crystal; space group; case; functional; thermal-conductivity-weighted median phonon lifetime [ps]
Ca3BCNCl2; Pnma; at 300 K; ML-r2SCAN meta-GGA; 4.2
NiY10O16; R3m; at 300 K; ML-r2SCAN meta-GGA; 15.7
ErTl3Sb2Te6; R-3m; at 300 K; ML-r2SCAN+rVV10; 6.1
Ca3Pr2Cd6Te4O24; C2/m; at 300 K; ML-r2SCAN meta-GGA; 10.1
SmAuSe2; P2_1/c; at 300 K; ML-r2SCAN meta-GGA; 9.2
Ca2NiN2; I4/mmm; at 300 K; ML-r2SCAN meta-GGA; 9.1
Cd4PoTe3; I-42m; at 300 K; ML-r2SCAN+rVV10; 67
Rb2Zn2O3; C2/m; at 300 K; ML-r2SCAN meta-GGA; 5.1
NaCuPO4; I-4; at 300 K; ML-r2SCAN meta-GGA; 4.3
YNi2TaO6; R3; at 300 K; ML-r2SCAN+U; 16.8
MgBe8C3N2; I-4m2; at 300 K; ML-r2SCAN meta-GGA; 4.16
LaPrSn2Te7; Fd-3m; at 300 K; ML-r2SCAN meta-GGA; 9.0